A fitted model's guesses for possibly hypothetical materials:

1. cobalt iridium germanide Co₉IrGe₂ (No. 123): ML-r²SCAN solar absorptance at zero transmittance 33.8 %
2. Mn₆Ga₃Co₁₁Ni₂ intermetallic (No. 164): ML-r²SCAN solar absorptance at zero transmittance 43.8 %
3. YBeAl₄ intermetallic (No. 71): ML-r²SCAN solar absorptance at zero transmittance 34.0 %
4. Ca2Rh2Zn15 (I4mm): ML-r²SCAN solar absorptance at zero transmittance 27.9 %
5. Y₄Rh₃Pt₂ intermetallic (No. 12): ML-r²SCAN solar absorptance at zero transmittance 42.6 %
6. Y₂TeGe (No. 59): ML-r2SCAN+rVV10 solar absorptance at zero transmittance 60.4 %
7. MgAg6Zn5 (I-42d): ML-r²SCAN solar absorptance at zero transmittance 17.6 %
8. Ti₂Ag₂Rh₃ intermetallic (No. 12): ML-r²SCAN solar absorptance at zero transmittance 41.0 %
9. Ca₄AuSn₃ intermetallic (No. 25): ML-r²SCAN solar absorptance at zero transmittance 52.7 %
10. lanthanum tin germanide La₃Sn₄Ge₂ (No. 12): ML-r²SCAN solar absorptance at zero transmittance 40.2 %
11. Sr₂CoRu₃ intermetallic (No. 166): ML-r²SCAN solar absorptance at zero transmittance 34.4 %
12. calcium lanthanum sulfide CaLa₄S₅ (No. 87): ML-r2SCAN+rVV10 solar absorptance at zero transmittance 42.1 %
13. CuAgHf₂ intermetallic (No. 44): ML-r²SCAN solar absorptance at zero transmittance 44.0 %
14. Cd₃Ho₇Sb₇As₂ (No. 166): ML-r2SCAN+rVV10 solar absorptance at zero transmittance 57.0 %
15. La₃Pd₄In₂ intermetallic (No. 12): ML-r²SCAN solar absorptance at zero transmittance 42.2 %
16. yttrium scandium gallium silicide Y₃Sc₃Ga₅Si₄ (No. 55): ML-r²SCAN solar absorptance at zero transmittance 44.5 %